Machine-learning estimates for possibly hypothetical materials (not simulated directly)

ML-r2SCAN with HSE06 band edges run on RbGeS2 (Pnma), V_{S} defect (remark: further charges may be stable) finished: charge-state transition level (0/-1) referenced to the VBM = 2.6 eV
ML-r2SCAN with HSE06 band edges run on LaCuO2 (R-3m), V_{Cu} defect (remark: further charges may be stable) finished: charge-state transition level (0/-1) referenced to the VBM = 0.7 eV
ML-r2SCAN+rVV10 with HSE06 band edges run on CsTh2As2P (P3m1), V_{Cs} defect (remark: further charges may be stable) finished: charge-state transition level (0/-1) referenced to the VBM = 0.0 eV
ML-DD-RSH-CAM run on Sr2HfO4 (I4/mmm), vanadium-for-Hf substitution (remark: further charges may be stable) finished: charge-state transition level (0/-1) referenced to the VBM = 3.3 eV
ML-r2SCAN with HSE06 band edges run on Ba2Ga6O11 (Pnnm), Na_{Ba} defect (remark: further charges may be stable) finished: charge-state transition level (0/-1) referenced to the VBM = 1.3 eV
ML-HSE06 run on Cs2KScAs2 (Ibam), interstitial As (remark: further charges may be stable) finished: charge-state transition level (0/-1) referenced to the VBM = 0.8 eV
ML-r2SCAN+rVV10 with HSE06 band edges run on BaLaAlS4 (P2_1/m), V_{Ba} defect (remark: further charges may be stable) finished: charge-state transition level (0/-1) referenced to the VBM = 0.6 eV
ML-HSE06 run on YAgSe2 (P212121), Mg on Y's site (remark: further charges may be stable) finished: charge-state transition level (0/-1) referenced to the VBM = 0.0 eV
ML-r2SCAN with HSE06 band edges run on melilite-type dibarium magnesium disilicate, Al_{Si} defect (remark: further charges may be stable) finished: charge-state transition level (0/-1) referenced to the VBM = 1.8 eV
ML-HSE06 run on BaTi(BO3)2 (P63/m), interstitial O (remark: further charges may be stable) finished: charge-state transition level (0/-1) referenced to the VBM = 2.4 eV
ML-HSE06 run on LiSiB (Pnma), V_{Si} defect (remark: further charges may be stable) finished: charge-state transition level (0/-1) referenced to the VBM = 0.4 eV
ML-HSE06 run on Ga5As3S3 (Pmm2), N on S's site (remark: further charges may be stable) finished: charge-state transition level (0/-1) referenced to the VBM = 0.2 eV
ML-r2SCAN with HSE06 band edges run on Cu2HgSiSe4 (Pmn2_1), B_{Si} defect (remark: further charges may be stable) finished: charge-state transition level (0/-1) referenced to the VBM = 0.0 eV
ML-r2SCAN with HSE06 band edges run on LuMgCuAs2 (P3m1), Mg_{Lu} defect (remark: further charges may be stable) finished: charge-state transition level (0/-1) referenced to the VBM = 0.0 eV
ML-HSE06 run on K2Mg(SO4)2·2H2O (P-1), Al_{H} defect (remark: further charges may be stable) finished: charge-state transition level (0/-1) referenced to the VBM = 6.6 eV
ML-HSE06 run on ThOTe (thorium oxide telluride) (P4/nmm), F_{O} defect (remark: further charges may be stable) finished: charge-state transition level (0/-1) referenced to the VBM = 1.5 eV